crystal & symmetry & system & functional & surface energy γ [J m⁻²] \\
\hline
VLiO$_3$ & R3c & (01$\bar{1}$5) surface & ML-r²SCAN & 0.75 \\